Machine-learning estimates, not calculations

Within ML-HSE06, the N_i defect directly beside Nb substituting for Hf in HfO2 (space group Pca21) is found to have a binding energy (positive if they attract) (Nb_Hf(+1) + N_i(+1) → Nb_Hf–N_i(+2)) of 0.14 eV. Te on C's site next to Ti on Si's site in 4H-SiC was studied in ML-estimated HSE06 (remark: shallow levels aren't counted), where its +2/+1 level, VBM-referenced equals 1.91 eV. The nearest-neighbour configuration of a single Fe atom replacing Al and an empty N lattice site in wurtzite AlN (space group P63mc) was studied in ML-estimated HSE06, where its binding energy evaluated at the valence band's top equals -0.09 eV. Within ML-predicted hybrid DFT (HSE06), an interstitial vanadium atom adjacent to interstitial silicon in diamond cubic silicon is found to have a binding energy (positive if they attract) (Fermi level at mid-gap) of 2.08 eV.